Approximate values from a learned model for possibly hypothetical materials (not calculations)

YC2/Ga2AsP (001) metal-semiconductor junction; ML-DFT (r2SCAN); interface energy -0.24 J/m2
Ti5Ge3/CdTe (001) metal-semiconductor junction; ML-DFT (r2SCAN); interface energy 0.61 J/m2
La/ZnSe (110) metal-semiconductor junction; ML-DFT (r2SCAN); interface energy -4.49 J/m2
RuB2/O-terminated diamond (100) metal-semiconductor junction; ML-DFT (r2SCAN); interface energy -1.28 J/m2
PdGa5 on GaP(001); ML-DFT (r2SCAN); interface energy 0.66 J/m2
RhGa/Ge (100) metal-semiconductor junction; ML-DFT (r2SCAN); interface energy 0.83 J/m2
Au3Zn/c-BN (110) metal-semiconductor junction; ML-DFT (r2SCAN); interface energy 3.59 J/m2
MgPd/CdTe (001) metal-semiconductor junction; ML-DFT (r2SCAN); interface energy 0.41 J/m2
CrGe on H-terminated diamond(110); ML-DFT (r2SCAN); interface energy 0.81 J/m2
IrO2/F-terminated diamond (110) metal-semiconductor junction; ML-DFT (r2SCAN); interface energy -4.28 J/m2
PtIn2 on Ga2AsP(110); ML-DFT (r2SCAN); interface energy 0.99 J/m2
VPd3/ZnS (001) metal-semiconductor junction; ML-DFT (r2SCAN); interface energy 0.97 J/m2
Ti3AlC2/BAs (001) metal-semiconductor junction; ML-DFT (r2SCAN); interface energy -0.69 J/m2
V3Ge/InGaAs2 (110) metal-semiconductor junction; ML-DFT (r2SCAN); interface energy 0.92 J/m2
VB2/InGaAs2 (001) metal-semiconductor junction; ML-DFT (r2SCAN); interface energy 1.80 J/m2
LaOs2/InAs (100) metal-semiconductor junction; ML-DFT (r2SCAN); interface energy -1.14 J/m2
WC/InGaP2 (001) metal-semiconductor junction; ML-DFT (r2SCAN); interface energy 2.15 J/m2
LaCu2/InAlAs2 (110) metal-semiconductor junction; ML-DFT (r2SCAN); interface energy -1.05 J/m2
PtIn2 on InGaP2(110); ML-DFT (r2SCAN); interface energy 0.88 J/m2
ZrPd3 on AlN(000-1); ML-DFT (r2SCAN); interface energy 2.03 J/m2
ZrVSi/InGaAs2 (001) metal-semiconductor junction; ML-DFT (r2SCAN); interface energy -0.08 J/m2
Zn on 6H-SiC(0001); ML-DFT (r2SCAN); interface energy 1.67 J/m2
CaAl2/6H-SiC (0001) metal-semiconductor junction; ML-DFT (r2SCAN); interface energy 1.47 J/m2
NiSi/CdTe (110) metal-semiconductor junction; ML-DFT (r2SCAN); interface energy 1.34 J/m2
ScIn3/Si (111) metal-semiconductor junction, with Mo segregation; ML-DFT (r2SCAN); interface energy 0.62 J/m2
PdSi/O-terminated diamond (100) metal-semiconductor junction; ML-DFT (r2SCAN); interface energy -1.92 J/m2
Hf2Cu/Ge (111) metal-semiconductor junction; ML-DFT (r2SCAN); interface energy -0.28 J/m2
V4As3/Si (100) metal-semiconductor junction; ML-DFT (r2SCAN); interface energy 1.30 J/m2
YCu2/CdZnTe2 (110) metal-semiconductor junction; ML-DFT (r2SCAN); interface energy -0.59 J/m2
PtSi/InAlAs2 (001) metal-semiconductor junction; ML-DFT (r2SCAN); interface energy 0.67 J/m2
Cu3Se2/N-terminated diamond (110) metal-semiconductor junction; ML-DFT (r2SCAN); interface energy 4.95 J/m2
ScNi on Si(111); ML-DFT (r2SCAN); interface energy -0.72 J/m2